Q: What does ML-r²SCAN give for Bi2 Ca1 O4 in I4/mmm?
A: The shear elastic modulus is 30.7 GPa.

Q: What does ML-r2SCAN+U give for the Zn–S antisite pair in Cd4 Mg8 O1 S15 Zn4 in Cm (charge: 0)?
A: The total energy change on exchanging the positions of two nearby atoms is 4.96 eV.

Task: estimate the ML-r2SCAN+rVV10 with HSE06 band edges result for Pm-3m YZn(110) on P-3m1 SrMg2Bi2(0001) (remark: this method failed a lab check).
Answer: electron barrier height 0.39 eV

Task: estimate the ML-r2SCAN+rVV10 with HSE06 band edges result for a Se_S center in Ba1 S4 Se3 in P3 (under the most favorable growth conditions for the defect) (remark: further charges may be stable).
Answer: E_form (E_F at midgap) 0.00 eV